{"compound": "DyScAuCo3", "space_group": "P4mm", "method": "ML-r²SCAN", "electrical resistivity at 300 K [μΩ·cm]": 23.2}
{"compound": "HfCu2Se3", "space_group": "#8", "method": "ML-r²SCAN", "estimated band-gap energy [eV]": 0.79}
{"compound": "MnTl3K4O8", "space_group": "#12", "method": "ML-HSE", "estimated band-gap energy [eV]": 1.57}
{"compound": "PbPdN(10-17)", "space_group": "#166", "method": "ML-r²SCAN", "workfunction [eV]": 4.07}